Surrogate-model predictions

## VTc (111) on Pt (111)
ML-r2SCAN+rVV10 results
work of separation: 5.24 J/m²